Approximate values: calculated results with some random noise added.

In the approximate HSE06 description of Y on Hf's site next to Y on Hf's site in monoclinic HfO2 (P21/c) (remark: the host may rearrange around Y_Hf–Y_Hf(+1)), the (+/0) donor level above the valence band is -0.08 eV.
Going by approximate r²SCAN, the three-dimensional diffusion barrier (upper limit) for diffusion of interstitial zinc in wurtzite AlN (2+ charge state) should be 1.74 eV.
Q: What is the approximate HSE06 band offset shift (GaAs − Ge) for the GaAs/Ge(001) heterojunction with Si replacing an interfacial Ge atom (1.55×10¹⁴ per cm²)? A: 0.00 eV.
The predicted energy of segregation per defect for a Σ17(410) grain boundary in Rh with N in hole 1 and O in hole 3 and its roomy atom taken out and N for its tight atom, using approximate r²SCAN, is about -1.40 eV.
For N in place of Ge or Si at the interface of Si0.5Ge0.5 on Si(111) (1.95×10¹⁴ per cm²) (remark: another sort of site lies lower; the alloy is an ordered stand-in), approximate HSE06 gives the segregation energy E_seg from the Si0.5Ge0.5 interior as about -0.3 eV.
Method: approximate r²SCAN; property: band offset shift (AlAs − GaAs); structure: P in place of As at the interface of AlAs on GaAs(001) (1.56×10¹⁴ per cm²); value: -0.02 eV.
